Calculated results with some random noise added

formula & space group & case & functional & remark & result \\
\hline
rutile TiO2 & P42/mnm & Al on Ti's site next to a vacancy of O & approximate DFT-HSE06 & sensitive to the host's soft mode & Eb (neutral pair from neutral constituents, positive means attraction) 2.72 eV \\
baddeleyite (ZrO2) & - & Ca-La pair (CaZr–LaZr) & approximate DFT-HSE06 & the host may rearrange around Ca_Zr–La_Zr(0); the host may rearrange around Ca_Zr(0) & Eb (Ca_Zr^{×} + La_Zr^{×} → (Ca_Zr–La_Zr)^{×}, positive means attraction) 0.78 eV \\
wurtzite GaN & - & Be-Fe pair (BeGa–FeGa) & approximate DFT-HSE06 & - & Eb (Be_Ga^{×} + Fe_Ga^{×} → (Be_Ga–Fe_Ga)^{×}, positive means attraction) 0.1 eV \\
beta-Ga2O3 & C2/m & Si on Ga's site next to a vacancy of O & approximate DFT-HSE06 & Si_Ga–v_O(+3) has rearranged away from the named sites & Eb (Si_Ga^{•} + V_O^{••} → (Si_Ga–V_O)^{•••}, positive means attraction) -0.63 eV \\
ZnTe & F-43m, #216 & Al-vacancy pair (AlZn–VTe) & approximate DFT-HSE06 & the host may rearrange around Al_Zn–v_Te(-1); Al_Zn–v_Te can rearrange into a lower defect; v_Te can rearrange into a lower defect & Eb (n-type limit, EF = Ec, positive means attraction) 2.2 eV \\
rhombohedral LaAlO3 & R-3c & Mg on Al's site next to N on O's site & approximate DFT-HSE06 & - & Eb (Mg_Al^{×} + N_O^{••••} → (Mg_Al–N_O)^{••••}, positive means attraction) 1.16 eV \\
zinc-blende CdTe & F-43m, #216 & Ag-P pair (AgCd–PTe) & approximate DFT-HSE06 & the host may rearrange around P_Te(+1) & Eb (Ag_Cd^{×} + P_Te^{•} + h⁺ → (Ag_Cd–P_Te)^{••}, positive means attraction) 1.04 eV \\
A-La2O3 & - & F-vacancy pair (FO–VO) & approximate DFT-HSE06 & a level of F_O(0) may be missing & Eb (neutral pair from neutral constituents, positive means attraction) -0.1 eV \\
α-quartz SiO2 & P3221 & B on Si's site next to C on Si's site & approximate DFT-HSE06 & - & Eb (neutral pair from neutral constituents, positive means attraction) 0.75 eV \\
zinc-blende InP & - & Sn-Zn pair (SnIn–ZnIn) & approximate DFT-HSE06 & - & Eb (Sn_In^{•} + Zn_In′ → (Sn_In–Zn_In)^{×}, positive means attraction) 0.15 eV \\
monoclinic HfO2 & - & F-La pair (FO–LaHf) & approximate DFT-HSE06 & - & Eb (F_O′ + La_Hf′ → (F_O–La_Hf)′′, positive means attraction) 0.3 eV \\
zinc-blende GaAs & - & As-H pair (As_Ga–H_i) & approximate DFT-HSE06 & - & Eb (As_Ga^{×} + H_i′ → (As_Ga–H_i)′, positive means attraction) 1.2 eV \\
Si2N2O & Cmc2_1, #36 & Al-B pair (AlSi–BSi) & approximate DFT-HSE06 & - & Eb (Al_Si^{×} + B_Si^{•} → (Al_Si–B_Si)^{•}, positive means attraction) 0.34 eV \\
corundum (Al2O3) & - & Hf-Hf pair (HfAl–HfAl) & approximate DFT-HSE06 & - & Eb (neutral pair from neutral constituents, positive means attraction) 1.18 eV \\
CaF2 & Fm-3m, #225 & Na-H pair (Na_Ca–H_i) & approximate DFT-HSE06 & - & Eb (Na_Ca′ + H_i^{•} → (Na_Ca–H_i)^{×}, positive means attraction) 0.75 eV \\
diamond cubic Si & Fd-3m, #227 & Pt-Sn pair (PtSi–SnSi) & approximate DFT-HSE06 & - & Eb (Pt_Si^{••} + Sn_Si^{×} → (Pt_Si–Sn_Si)^{••}, positive means attraction) 0.09 eV \\
cubic Sc2O3 & - & Zr-vacancy pair (ZrSc–VSc) & approximate DFT-HSE06 & the host may rearrange around Zr_Sc–v_Sc(+1) & Eb (Zr_Sc^{•} + V_Sc^{×} → (Zr_Sc–V_Sc)^{•}, positive means attraction) 0.49 eV \\
wurtzite BeO & - & Li-vacancy pair (LiBe–VO) & approximate DFT-HSE06 & - & Eb (Li_Be′ + V_O^{•} → (Li_Be–V_O)^{×}, positive means attraction) 1.3 eV \\
4H-SiC & P6_3mc, #186 & F-Ti pair (FC–TiSi) & approximate DFT-HSE06 & - & Eb (neutral pair from neutral constituents, positive means attraction) 1.32 eV \\
HfZrO4 & Pc & Sc on Hf's site next to Ti on Hf's site, an ordered alloy & approximate DFT-HSE06 & - & Eb (Sc_Hf^{×} + Ti_Hf^{×} → (Sc_Hf–Ti_Hf)^{×}, positive means attraction) 0 eV \\
rutile SnO2 & - & F-F pair (FO–FO) & approximate DFT-HSE06 & - & Eb (neutral pair from neutral constituents, positive means attraction) -0.51 eV \\
cubic diamond (C) & - & As-Ge pair (AsC–GeC) & approximate DFT-HSE06 & - & Eb (p-type limit, EF = Ev, positive means attraction) -1.83 eV \\
bixbyite In2O3 & Ia-3, #206 & C-Mo pair (CO–MoIn) & approximate DFT-HSE06 & a level of C_O–Mo_In may be missing & Eb (C_O^{••} + Mo_In^{•} → (C_O–Mo_In)^{•••}, positive means attraction) 0.78 eV \\
wurtzite ZnO & - & vacancy-vacancy pair (VZn–VZn) & approximate DFT-HSE06 & v_Zn–v_Zn(-4) may not be converged & Eb (n-type limit, EF = Ec, positive means attraction) -1.63 eV \\
C-type Y2O3 & - & F-vacancy pair (FO–VY) & approximate DFT-HSE06 & - & Eb (F_O^{•} + V_Y′′′ → (F_O–V_Y)′′, positive means attraction) 1.36 eV \\
wurtzite AlN & P6_3mc, #186 & Ca-Mg pair (CaAl–MgAl) & approximate DFT-HSE06 & - & Eb (Ca_Al^{×} + Mg_Al′ → (Ca_Al–Mg_Al)′, positive means attraction) -0.06 eV \\
zinc-blende AlAs & F-43m, #216 & O-O pair (OAs–OAs) & approximate DFT-HSE06 & the host may rearrange around O_As–O_As(0) & Eb (neutral pair from neutral constituents, positive means attraction) 1.8 eV \\
romarchite (SnO) & - & In-Na pair (InSn–NaSn) & approximate DFT-HSE06 & - & Eb (In_Sn′ + Na_Sn′ + 2 h⁺ → (In_Sn–Na_Sn)^{×}, positive means attraction) 0.29 eV \\
InGaZnO4 & P2/m & Al on Zn's site next to Mg on Zn's site, an ordered alloy & approximate DFT-HSE06 & - & Eb (neutral pair from neutral constituents, positive means attraction) -0.05 eV \\
zinc-blende BN & - & C-O pair (CB–ON) & approximate DFT-HSE06 & - & Eb (neutral pair from neutral constituents, positive means attraction) 3.05 eV \\
HfSiO4 & I41/amd & P on Si's site next to a vacancy of Hf & approximate DFT-HSE06 & the host may rearrange around P_Si–v_Hf(+2); P_Si–v_Hf can rearrange into a lower defect; the host may rearrange around v_Hf(+1) & Eb (P_Si^{•} + V_Hf^{•} → (P_Si–V_Hf)^{••}, positive means attraction) 0.4 eV \\
rutile GeO2 & P4_2/mnm, #136 & Ga-N pair (GaGe–NO) & approximate DFT-HSE06 & - & Eb (Ga_Ge′ + N_O′ → (Ga_Ge–N_O)′′, positive means attraction) -0.7 eV \\